# Neural-network predictions for real and hypothetical materials

* Se3Tl2 (C2/c, monoclinic): ML-r²SCAN clamped-ion permittivity ε_∞ computed with the r2SCAN functional 13.1
* Al2CaSi2Zn2 (P4/mnc, tetragonal): ML-r²SCAN heat of formation -0.21 eV per atom